Estimates, from a fitted model

ML-estimated formation enthalpy [eV per atom]:
AlOF = -3.7
NaReGe4 = -0.08
Ca5Gd3Ga5Se4S13 = -1.7
CrRhO3 = -1.7
Dy0.9Y0.1PdO2.968 = -2.3
Mg3AlN3 = -1.1
K2As3 = -0.46
LaZr3N5 = -1.8
GePbSe3 = -0.41
AgPC = 0.57
Cs2Mo2W3O16 = -2.2
La4Si3 = -0.75
DyFe3Br12 = -1.0
Zr5Ge4 = -1.0
Cr5Fe3 (No. 65) = 0.05
Nb3P2 = -0.9
FeSCl = -0.8
KGaBr4 (potassium tetrabromogallate) = -1.4
NaCr2O2 = -1.7
YGa9Pd3 = -0.53
Ti2.68Ta0.32O1.29 (No. 166) = -1.8
Co2SnSe4 = -0.41
Ca2SrTi3O9 = -3.5
KSrBr3 = -2.3
HfFe6Si2.4Ge3.6 = -0.35
IF3 (iodine(III) fluoride) = -1.3
Pr3BrO4 = -3.6
LaRhS3 = -1.5
IrCo2O5 = -1.1
Cs2KYCl6 = -2.5
Sr3Al11 = -0.25
IrMg2 = -0.36